Read every value below as a machine-learned estimate of what the stated method would give, not as a calculation or measurement. Some random noise has been added.

With the estimated r²SCAN functional, the minimum segregation energy (interface minus semiconductor interior, at the most favourable site) for one platinum atom in an interstitial position at the boundary between Si(111) and a film of ZrGe (remark: an idealized interface) works out to about -1.64 eV.
If you need the best-site segregation energy for a single tungsten interstitial at the junction of Yb3Ge5 and Ge(111) (remark: an idealized interface), estimated r²SCAN gives -1.3 eV.
We report the estimated r²SCAN bulk-to-interface transfer energy (dopant energy at the best interface site minus that in the semiconductor) for the Ta_i defect placed at the Hf2Si-on-SiGe(001) interface (remark: an idealized interface) as about -2.42 eV.
As for the C_i defect at the interface of Si(001) with an overlayer of a-Nb2O5 (remark: an idealized interface; a learned potential made the glass), the segregation energy (final minus initial energy as the dopant leaves the semiconductor interior for the best interface site) with estimated r²SCAN comes out at -2.2 eV.
Entry for the PdGa/Si(001) interface with a single scandium interstitial (remark: an idealized interface): estimated r²SCAN segregation energy per dopant atom = -2.72 eV.
The estimated r²SCAN interface segregation energy (referenced to the dopant inside the semiconductor, negative if the best interface site attracts it) for a single scandium interstitial at the interface of Re (hcp) on Si(111) (remark: an idealized interface) is -1.28 eV.
The estimated r²SCAN functional places the segregation energy (dopant energy at the best interface site minus that inside the semiconductor) for sulfur on the Ge sublattice at the interface that Ge(111) forms with C49-TiSi2 (C49) (remark: an idealized interface) at about -4.5 eV.
Within estimated r²SCAN, the interface segregation energy (referenced to the dopant inside the semiconductor, negative if the best interface site attracts it) for boron occupying one Ge site placed at the VNi3-on-Ge(110) interface (remark: an idealized interface) comes to -0.1 eV.
